ML-r2SCAN+rVV10 and r2SCAN predicts that KBeAs in P-6m2 has a polaron effective mass m*$_p$ (electron) of 0.6 m_0.
ML-r2SCAN+rVV10 and r2SCAN gives Bi4 Mg1 S7 in P2$_1$, monoclinic a polaron effective mass m*$_p$ (electron) of 0.5 m_0.
ML-r2SCAN meta-GGA predicts that Bi1 Ir1 Zr1 in F$\bar{4}$3m, cubic has a polaron effective mass m*$_p$ (electron) of 0.09 m_0.
ML-r2SCAN meta-GGA predicts that Ag2 Al4 Sc2 Sr1 Te12 Tl2 in P1, triclinic has a polaron effective mass m*$_p$ (electron) of 1.6 m_0.
ML-r2SCAN meta-GGA predicts that Li2S in Fm-3m has a polaron effective mass m*$_p$ (electron) of 0.6 m_0.
ML-r2SCAN meta-GGA predicts that Ca1 F4 H2 in Fddd, orthorhombic has a polaron effective mass m*$_p$ (electron) of 1.8 m_0.
ML-r2SCAN+rVV10 and r2SCAN predicts that SrTeS3 in Pna21 has a polaron effective mass m*$_p$ (electron) of 0.8 m_0.
ML-r2SCAN+rVV10 and r2SCAN gives B1 H20 N24 Rb1 in I$\bar{4}$2m, tetragonal a polaron effective mass m*$_p$ (electron) of 7 m_0.
ML-r2SCAN meta-GGA gives B1 F8 Sb1 in P2$_1$/m, monoclinic a polaron effective mass m*$_p$ (electron) of 3.8 m_0.
ML-r2SCAN+U+rVV10 and r2SCAN+U predicts that Mg1 O2 in P6$_3$mc, hexagonal has a polaron effective mass m*$_p$ (electron) of 4 m_0.
ML-r2SCAN meta-GGA gives Nd2O2S in P-3m1 a polaron effective mass m*$_p$ (electron) of 0.9 m_0.
ML-r2SCAN meta-GGA predicts that Ba3 Hf2 O9 Zr1 in P$\bar{3}$m1, trigonal has a polaron effective mass m*$_p$ (electron) of 1.0 m_0.
ML-r2SCAN meta-GGA predicts that Al8SbP7 in F-43m has a polaron effective mass m*$_p$ (electron) of 0.34 m_0.
ML-r2SCAN meta-GGA gives Sr3Ti2O7 in I4/mmm a polaron effective mass m*$_p$ (electron) of 1.5 m_0.
ML-r2SCAN meta-GGA gives KNbB2O6 in Pmn21 a polaron effective mass m*$_p$ (electron) of 3.3 m_0.
ML-r2SCAN meta-GGA gives Cd2 Ga1 Li1 S4 in I$\bar{4}$2m, tetragonal a polaron effective mass m*$_p$ (electron) of 0.26 m_0.
ML-r2SCAN meta-GGA gives Al1 Bi1 F6 in R$\bar{3}$, rhombohedral a polaron effective mass m*$_p$ (electron) of 3.3 m_0.
ML-r2SCAN meta-GGA predicts that As9 Mg6 P3 Si4 Sn2 in C2/c, monoclinic has a polaron effective mass m*$_p$ (electron) of 0.37 m_0.
ML-r2SCAN+rVV10 and r2SCAN gives CdZn3Se4 in P63mc a polaron effective mass m*$_p$ (electron) of 0.13 m_0.
ML-r2SCAN meta-GGA gives O8 P2 Si1 Sr1 in C2/c, monoclinic a polaron effective mass m*$_p$ (electron) of 1.0 m_0.
ML-r2SCAN meta-GGA gives RbGaO2 in R-3c a polaron effective mass m*$_p$ (electron) of 0.6 m_0.
ML-r2SCAN meta-GGA predicts that Al2 Ba2 Ca1 F14 Mg1 in C2/c, monoclinic has a polaron effective mass m*$_p$ (electron) of 1.6 m_0.
ML-r2SCAN+rVV10 and r2SCAN gives Ag6 Cs1 Nb3 S4 Te6 in Cmm2, orthorhombic a polaron effective mass m*$_p$ (electron) of 1.8 m_0.
ML-r2SCAN meta-GGA predicts that La1 O6 Sb1 Sr2 in P2$_1$/c, monoclinic has a polaron effective mass m*$_p$ (electron) of 1.1 m_0.
ML-r2SCAN meta-GGA predicts that Lu2 O5 Si1 in C2/c, monoclinic has a polaron effective mass m*$_p$ (electron) of 0.7 m_0.
ML-r2SCAN meta-GGA predicts that As1 Ge1 H4 N1 O4 in Pna2$_1$, orthorhombic has a polaron effective mass m*$_p$ (electron) of 1.0 m_0.
ML-r2SCAN+rVV10 and r2SCAN predicts that Cd1 Sc2 Se4 in P2$_1$, monoclinic has a polaron effective mass m*$_p$ (electron) of 0.8 m_0.
ML-r2SCAN meta-GGA gives Tm2CdS4 in Fd-3m a polaron effective mass m*$_p$ (electron) of 0.32 m_0.
ML-r2SCAN meta-GGA predicts that As1 H2 Na1 O4 in Pna2$_1$, orthorhombic has a polaron effective mass m*$_p$ (electron) of 1.0 m_0.
ML-r2SCAN meta-GGA gives La1 Lu7 O12 in I2$_1$2$_1$2$_1$, orthorhombic a polaron effective mass m*$_p$ (electron) of 0.7 m_0.
ML-r2SCAN+rVV10 and r2SCAN gives CaSc2S4 in Imma a polaron effective mass m*$_p$ (electron) of 0.8 m_0.
ML-r2SCAN+rVV10 and r2SCAN predicts that As1 Na1 Zn1 in P6$_3$/mmc, hexagonal has a polaron effective mass m*$_p$ (electron) of 0.08 m_0.